Output of a DFT surrogate (not calculations):

When the 6H-SiC (0001)/Hf<sub>2</sub>Si interface is calculated with ML-r2SCAN with HSE06 band edges (remark: this method failed a lab check), the electron barrier is 0.9 eV. We ran ML-r2SCAN with hybrid band edges on a 1L-MoS<sub>2</sub> channel with an a-Si<sub>0.6</sub>Zr<sub>0.4</sub>O<sub>2</sub> dielectric (remark: a learned potential made the glass; this method failed a lab check) and found that its electron barrier is 2.4 eV.